Task: estimate the ML-r2SCAN result for Na2CdSnO4 (P2/m).
Answer: electron density of states mass 0.31 m_e

Task: estimate the ML-r2SCAN+rVV10 result for OP<sub>2</sub>S<sub>2</sub> (Cmc2<sub>1</sub>).
Answer: electron density of states mass 1.30 m_e